Machine-learning estimates, not calculations

Within ML-estimated r²SCAN+rVV10, Th(100) [Fm-3m]/Lu2Sn2O7(110) [Fd-3m] (remark: this method failed a lab check: work of separation) is found to have a work per unit area to separate the interface into two free surfaces of 3.5 J/m2.
PdGe(111) [Pnma]/MgCu2(100) [Fd-3m] was studied in ML-estimated r²SCAN+rVV10, where its work per unit area to separate the interface into two free surfaces equals 2.4 J/m2.
Within ML-estimated r²SCAN+rVV10, Pt2Si(100) [I4/mmm]/W(110) [Pm-3n] is found to have a work per unit area to separate the interface into two free surfaces of 4.4 J/m2.
LuMg(100) [Pm-3m]/CuAlO2(01-12) [R-3m] was studied in ML-estimated r²SCAN+rVV10 (remark: this method failed a lab check: work of separation), where its work per unit area to separate the interface into two free surfaces equals 2.2 J/m2.
TiSb2(110) [I4/mcm]/TaSi2(0001) [P6422] was studied in ML-estimated r²SCAN+rVV10, where its work per unit area to separate the interface into two free surfaces equals 2.4 J/m2.
Within ML-estimated r²SCAN+rVV10, Ta2Se(001) [P4/nmm]/CsGeI3(11-20) [R3m] (remark: this method failed a lab check: work of separation) is found to have a work per unit area to separate the interface into two free surfaces of 0.2 J/m2.
SrHg(111) [Pm-3m]/TaS2(0001) [P63/mmc] was studied in ML-estimated r²SCAN+rVV10, where its work per unit area to separate the interface into two free surfaces equals 1.8 J/m2.
MoTe2(0001) [P63/mmc]/CsN3(112) [I4/mcm] was studied in ML-estimated r²SCAN+rVV10, where its work per unit area to separate the interface into two free surfaces equals 0.2 J/m2.
Within ML-estimated r²SCAN+rVV10, BaHCl(001) [P4/nmm]/ZnAl2Te4(100) [I-4] is found to have a work per unit area to separate the interface into two free surfaces of 0.2 J/m2.
NiB(010) [Cmcm]/BaPd(010) [Cmcm] was studied in ML-estimated r²SCAN+rVV10, where its work per unit area to separate the interface into two free surfaces equals 1.4 J/m2.
Nb2Se(001) [C2/m]/HfO2(001) [P42/nmc] was studied in ML-estimated r²SCAN+rVV10 (remark: this method failed a lab check: work of separation), where its work per unit area to separate the interface into two free surfaces equals 1.1 J/m2.
FeAl3Si2(001) [Pbcn]/PbSe(110) [Fm-3m] was studied in ML-estimated r²SCAN+rVV10 (remark: this method failed a lab check: work of separation), where its work per unit area to separate the interface into two free surfaces equals 1.2 J/m2.
Sn(100) [I41/amd]/ZnF2(101) [P42/mnm] was studied in ML-estimated r²SCAN+rVV10 (remark: this method failed a lab check: work of separation), where its work per unit area to separate the interface into two free surfaces equals 0.5 J/m2.
Within ML-estimated r²SCAN+rVV10, Fm-3m ThN(111) on Cmcm ZrSi(001) is found to have a work per unit area to separate the interface into two free surfaces of 2.7 J/m2.
Fm-3m PtIn2(111) on P63/mmc NiAs(10-10) was studied in ML-estimated r²SCAN+rVV10, where its work per unit area to separate the interface into two free surfaces equals 1.4 J/m2.
Al3Sc(111) on a LaInO3(001) substrate was studied in ML-estimated r²SCAN+rVV10 (remark: this method failed a lab check: a work of adhesion's change between two substrates), where its reversible work per unit area to separate the interface into two free surfaces equals 2.2 J/m2.
CrO2(110) [P42/mnm]/BiCuS2(001) [Pnma] was studied in ML-estimated r²SCAN+rVV10 (remark: this method failed a lab check: work of separation), where its work per unit area to separate the interface into two free surfaces equals 1 J/m2.
Within ML-estimated r²SCAN+rVV10, LiB3O5(100) [Pna21]/Bi2Sn2O7(110) [Fd-3m] is found to have a work per unit area to separate the interface into two free surfaces of 0.8 J/m2.
Within ML-estimated r²SCAN+rVV10, P63/mmc La(0001) on Fm-3m Rb2PtCl6(110) (remark: this method failed a lab check: work of separation) is found to have a work per unit area to separate the interface into two free surfaces of 2.5 J/m2.
NbN(10-11) [P-6m2]/LaCuOS(001) [P4/nmm] was studied in ML-estimated r²SCAN+rVV10 (remark: this method failed a lab check: work of separation), where its work per unit area to separate the interface into two free surfaces equals 2.7 J/m2.
Nb(110) [Im-3m]/Pd3Sn(110) [Pm-3m] was studied in ML-estimated r²SCAN+rVV10, where its work per unit area to separate the interface into two free surfaces equals 4 J/m2.
Al(111) [Fm-3m]/Mo3Ga(110) [Pm-3n] was studied in ML-estimated r²SCAN+rVV10, where its work per unit area to separate the interface into two free surfaces equals 4.6 J/m2.
Mo(110) [Im-3m]/MgF2(101) [P42/mnm] was studied in ML-estimated r²SCAN+rVV10 (remark: this method failed a lab check: work of separation), where its work per unit area to separate the interface into two free surfaces equals 0.8 J/m2.
I4/mmm TaNi2(001) on P21/m TaSe3(10-1) was studied in ML-estimated r²SCAN+rVV10, where its work per unit area to separate the interface into two free surfaces equals 1.7 J/m2.
P-6m2 WC(10-10) on F-43m CuBr(110) was studied in ML-estimated r²SCAN+rVV10 (remark: this method failed a lab check: work of separation), where its work per unit area to separate the interface into two free surfaces equals 1.2 J/m2.
Nb6C5(021) [C2/m]/NbB(010) [Cmcm] was studied in ML-estimated r²SCAN+rVV10, where its work per unit area to separate the interface into two free surfaces equals 3.9 J/m2.
ThTe(110) [Pm-3m]/Ag(100) [Fm-3m] was studied in ML-estimated r²SCAN+rVV10, where its work per unit area to separate the interface into two free surfaces equals 1.6 J/m2.
Within ML-estimated r²SCAN+rVV10, Sr(111) on an O-ended PtCoO2(0001) substrate (remark: this method has passed no lab check, and failed one on pairs that react) is found to have a reversible work per unit area to separate the interface into two free surfaces of 4.6 J/m2.
Within ML-estimated r²SCAN+rVV10, Ta4AlC3(0001) [P63/mmc]/Er2O2Se(0001) [P-3m1] (remark: this method failed a lab check: work of separation) is found to have a work per unit area to separate the interface into two free surfaces of 2.1 J/m2.
YNi2(110) [Fd-3m]/CuCrO2(1-102) [R-3m] was studied in ML-estimated r²SCAN+rVV10 (remark: this method failed a lab check: work of separation), where its work per unit area to separate the interface into two free surfaces equals 2.2 J/m2.
NiAl(110) on a ScPO4(100) substrate was studied in ML-estimated r²SCAN+rVV10 (remark: this method failed a lab check: a work of adhesion's change between two substrates), where its reversible work per unit area to separate the interface into two free surfaces equals 0.5 J/m2.
Within ML-estimated r²SCAN+rVV10, Cs2SnCl6(111) [Fm-3m]/CaCd2As2(0001) [P-3m1] is found to have a work per unit area to separate the interface into two free surfaces of 0.3 J/m2.